# Surrogate-model predictions for materials that may not exist (not simulated directly)

an ML model of the study of a defect (r²SCAN, against HSE06's band edges) predicts that interstitial H in InGa2AlO6 in C2/c (remark: further charges may be stable) has a defect's formation energy in mid-gap, under the growth that favours it of 0.07 eV.

ML-r²SCAN+rVV10 gives C2/m TaSb2(20-1) on P63/mmc Ti2AlN(0001) (remark: this method failed a lab check) a work of separation of 3.30 J/m².

an ML model of the study of adsorption in HSE06 (starting from r²SCAN's structures) gives a (001) slab of LiZrSn in P4/nmm, #129 an adsorption energy of CH3 by HSE06 of 0.87 eV.

ML-r²SCAN+rVV10 predicts that the tetragonal copper gallium telluride (110)/hexagonal tantalum digermanide (0001) interface (remark: this method failed a lab check) has a work of separation of 1.41 J/m².

ML-r²SCAN+rVV10 with HSE06 band edges predicts that a N dopant on a Te site in GaGeTe₃ in R-3, #148 (in the growth that favours it most) (remark: further charges may be stable) has a formation energy with Fermi level in mid gap of 3.05 eV.

ML-r2SCAN predicts that BiCdSe₂Br in Pnma, #62 has an electronic permittivity by r2SCAN of 8.5.

ML-r²SCAN+rVV10 gives a (010) slab of SeO₂ in P-1, #2 (from the bulk band edges) an ionization energy of 7.54 eV.

ML-r²SCAN+rVV10 with HSE06 band edges gives Pnnm NiSb2(010) on F-43m InP(111)A, fit 2 (remark: this method failed a lab check) an electron barrier of 0.60 eV.